README: all listed values are machine-learned estimates of what the stated method would give and should not be cited as calculations or measurements. Some random noise has been added.

The estimated r2SCAN+rVV10 value of the work of separation for the Os(0001)/TiSi2(010) (C54 structure) interface with Cr at an areal density of 4.9 nm^-2 (remark: this method has passed no lab check, and failed one on pairs that react) is about 5.4 J/m2.
Result for an interface between Au2Ga and Si(001) containing substitutional Be on the Si site (remark: an idealized interface), estimated r2SCAN level, segregation energy (final minus initial energy as the dopant leaves the semiconductor interior for the best interface site): -0.84 eV.
We report the estimated r2SCAN+rVV10 relaxed separation work for Ag(111) on rock salt-type TiN(110) with N at 2/3 monolayer coverage between them (remark: this method has passed no lab check, and failed one on pairs that react) as 1.82 J/m².
Our estimated r2SCAN+rVV10 estimate of the relaxed separation work for the NiAl(110)/orthorhombic perovskite-type LaScO3(100) interface after the addition of N at a dose of 7.7e14 cm^-2 (remark: this method failed a lab check: a work of adhesion's change between two substrates) is 2.21 J/m2.
The estimated HSE06 prediction for the total complex binding energy (summed formation energies of the neutral constituents minus that of the neutral cluster) of the Si2B2V complex in Ge is 0.16 eV.
Here the work of separation after relaxation for Cr(110) on VC(110) (rock salt structure) with N at an areal density of 9.6 nm^-2 trapped beneath the film (remark: not checked against measurements) is given by estimated r2SCAN as about 3.3 J/m².
What does estimated r2SCAN give for the segregation energy (dopant energy at the best interface site minus that inside the semiconductor) of As on the Si sublattice sitting between the Ca5Ge3 (relaxed from COD 1525750) film and the SiGe(110) surface (remark: an idealized interface)? -2.4 eV.
We consider the first-neighbour pair formed by P on the Se sublattice and Te occupying one Se site in ZnSe (F-43m), for which the estimated HSE06 complex binding energy (sum of the two neutral formation energies minus that of the neutral pair) is 0.38 eV.
Estimated HSE06 | substitutional Ti on the Si site directly beside Ru on a host lattice site in Si | pair binding strength (energy by which the neutral pair lies below its separate neutral constituents) | 1.1 eV
In this work, the bulk-to-interface transfer energy (dopant energy at the best interface site minus that in the semiconductor) for an interstitial Mn atom at the interface of Si(111) with an overlayer of La (remark: an idealized interface) at the estimated r2SCAN level is -1.7 eV.
We report the estimated r2SCAN relaxed separation work (lower of the values for leaving the impurity on the film or on the substrate) for Fe(110) on MnP-type NiGe(011) with 1/3 ML of B where the two meet (remark: not checked against measurements) as 3.1 J/m2.
The relaxed film-substrate work of separation obtained with estimated r2SCAN for Al3Sc(111) on Al-ended 211 MAX-type Ta2AlC(0001) with F at 1/4 monolayer coverage trapped beneath the film (remark: not checked against measurements) is about 1.3 J/m².
What does estimated HSE06 give for the stepwise interstitial binding energy of the defect in silicon made by adding the Sc interstitial to the vacancy-dopant cluster N2V (remark: all defects neutral)? 4.0 eV.
In the estimated r2SCAN description of interstitial Sc located at the Si(110)/Ni2Ge (Co2Si type) boundary (remark: an idealized interface), the segregation energy (best interface site versus semiconductor bulk, negative values favour pile-up) is -2.1 eV.
Based on estimated r2SCAN, the best-site segregation energy (interface minus semiconductor interior) for the Cr interstitial at the plane of contact between In and Si(110) (remark: an idealized interface) is estimated at -0.9 eV.
For the S-on-Si substitution at the interface of HfGe2 (C49) on Si(110) (remark: an idealized interface), estimated r2SCAN gives the segregation energy as -2.9 eV.
For reference, the estimated HSE06 pair stabilization energy (energy saved by combining two neutral defects into a neutral complex) for the S-on-O substitution next to Ru on the Ge sublattice in GeO2 (P42/mnm) is 1.08 eV.
